Machine-learning estimates, not calculations

ML-r²SCAN+rVV10 predicts that Pt (111) on an orthorhombic perovskite-type CaTiO3 (100) substrate (remark: this method failed a lab check: a work of adhesion's change between two substrates) has a work of separation of 1.11 J/m².
ML-r²SCAN+rVV10 predicts that sillenite Bi12GeO20 (110) covered by fcc Cu (110) (remark: this method failed a lab check: work of separation) has a work of separation of 1.04 J/m².
ML-r²SCAN+rVV10 predicts that cubic YPd3 (110) covered by orthorhombic YSi (001) has a work of separation of 3.42 J/m².
ML-r²SCAN+rVV10 gives Pm-3m NiAl(110) on I4/mmm Gd2BiO2(001) a work of separation of 2.18 J/m².